Properties predicted by machine learning for real and hypothetical materials (not calculations).

[ML-HSEsol] triclinic Cu2Hg3Al2S2Br6 in #2: εs = 7.0
[ML-r²SCAN and r²SCAN+rVV10] monoclinic FrMgSe3 in #15: εs = 8.4